Machine-learning estimates, not calculations

crystal  symmetry  system  theory  result
germanium  -  substitutional N on the Ge site paired with Te substituting for Ge at nearest-neighbour distance  ML-estimated HSE06  complex binding energy with E_F at mid-gap 1.76 eV
alpha-Al2O3  R-3c  nearest-neighbour pair of an extra O atom between lattice sites and Sn occupying one Al site  estimated HSE06  Fermi-level-dependent binding energy at the conduction band's bottom 0.12 eV